Machine-learning estimates, not calculations

ML-predicted HSE predicts that the manganese-carbon pair (MnAl–CO) in α-Al<sub>2</sub>O<sub>3</sub> (R-3c) (remark: shallow levels aren't counted) has a (+1/0) CTL above the VBM of 3.26 eV.
estimated HSE gives Lu on Hf's site next to interstitial Ni in HfO2 (Pca21) (remark: shallow levels aren't counted) a (-1/-2) CTL above the VBM of 5.45 eV.
ML-HSE gives the hydrogen-phosphorus pair (H<sub>i</sub>–P<sub>C</sub>) in C (Fd-3m) (remark: shallow levels aren't counted) a (+2/+1) CTL above the VBM of 0.53 eV.
ML-HSE gives the fluorine-magnesium pair (F<sub>i</sub>–Mg<sub>Zn</sub>) in ZnO (remark: shallow levels aren't counted) a (+1/0) CTL above the VBM of 0.2 eV.
estimated HSE gives Re on Si's site next to interstitial H in β-Si3N4 (P63/m) (remark: shallow levels aren't counted) a (+3/+2) CTL above the VBM of 0.1 eV.
ML-predicted HSE gives the manganese-hydrogen pair (Mn<sub>i</sub>–H<sub>i</sub>) in GaN (remark: shallow levels aren't counted) a (+1/0) CTL above the VBM of 2.71 eV.
ML-predicted HSE gives the vacancy-lanthanum pair (VZr–LaZr) in monoclinic ZrO<sub>2</sub> (P2<sub>1</sub>/c) (remark: shallow levels aren't counted) a (-3/-5) CTL above the VBM of 2.4 eV.
ML-predicted HSE predicts that the potassium-vacancy pair (K<sub>i</sub>–V<sub>Si</sub>) in 4H-SiC (P6<sub>3</sub>mc) (remark: shallow levels aren't counted) has a (+1/0) CTL above the VBM of 0.36 eV.
surrogate HSE predicts that the magnesium-potassium pair (MgAl–KAl) in AlN (remark: shallow levels aren't counted) has a (-2/-3) CTL above the VBM of 2.75 eV.
ML-estimated HSE gives the lutetium-gallium pair (LuY–GaY) in bixbyite Y<sub>2</sub>O<sub>3</sub> (remark: shallow levels aren't counted) a (+1/0) CTL above the VBM of 0.71 eV.
surrogate HSE gives the tellurium-calcium pair (TeSi–CaSi) in Si (remark: shallow levels aren't counted) a (+2/+1) CTL above the VBM of 0.16 eV.
estimated HSE gives Ag on Ge's site next to interstitial H in rutile GeO2 (P42/mnm) (remark: shallow levels aren't counted) a (0/-1) CTL above the VBM of 1.16 eV.
estimated HSE gives the chromium-fluorine pair (Cr<sub>i</sub>–F<sub>O</sub>) in rhombohedral perovskite LaAlO<sub>3</sub> (remark: shallow levels aren't counted) a (+5/+4) CTL above the VBM of 0.46 eV.
estimated HSE predicts that the lithium-lutetium pair (Li<sub>i</sub>–Lu<sub>Ti</sub>) in rutile TiO<sub>2</sub> (P4<sub>2</sub>/mnm) (remark: shallow levels aren't counted) has a (+2/+1) CTL above the VBM of 0.32 eV.
ML-HSE gives the hydrogen-boron pair (H<sub>i</sub>–B<sub>Hf</sub>) in ordered Hf<sub>0.5</sub>Zr<sub>0.5</sub>O<sub>2</sub> (Pc) (chemically ordered alloy) (remark: shallow levels aren't counted) a (+2/+1) CTL above the VBM of 0.73 eV.
ML-estimated HSE gives Br on O's site next to Ga on Zr's site in ZrSiO4 (I41/amd) (remark: shallow levels aren't counted) a (+2/+1) CTL above the VBM of 0.29 eV.